# Approximate values from a learned model for possibly hypothetical materials

| Formula | Symmetry | Theory | Atomisation energy per atom including spin-orbit effects [eV atom⁻¹] |
|---|---|---|---|
| CH6BaN2O10Re2 | P-1, No. 2 | ML-r2SCAN+rVV10 | 4.9 |
| CsIrO6Sc | P312, No. 149 | ML-r²SCAN | 4.8 |
| Au2InPt3Sb3 | Amm2, No. 38 | ML-r²SCAN | 3.9 |
| Sr2LaAu6 | P6/mmm | ML-r²SCAN | 4.0 |
| Rb2K2CdSb2 | R-3m | ML-r2SCAN+rVV10 | 2.0 |
| Cu2GeIrTe4 | I-42m, No. 121 | ML-r2SCAN+rVV10 | 3.5 |
| La2SnGe2 | P4/mbm | ML-r²SCAN | 4.5 |
| Li2Pt2Th | I4/mmm, No. 139 | ML-r²SCAN | 4.7 |
| Mg4NaPd2Sn2 | P4/mmm, No. 123 | ML-r²SCAN | 2.9 |
| FeIr4Ni8Si3 | R-3m, No. 166 | ML-r²SCAN | 5.4 |
| Ba3Li3S3SrTe10Y5 | C2, No. 5 | ML-r2SCAN+rVV10 | 4.6 |
| In2SiF11 | Ibam | ML-r²SCAN | 4.1 |
| CsAu5Ga9 | P63/mmc | ML-r²SCAN | 3.1 |
| Ca2InSn | P4/mmm, No. 123 | ML-r²SCAN | 3.0 |
| Ba3I8Sn | R-3m, No. 166 | ML-r2SCAN+rVV10 | 3.2 |
| ZnCuAu2 | I-4m2 | ML-r²SCAN | 3.3 |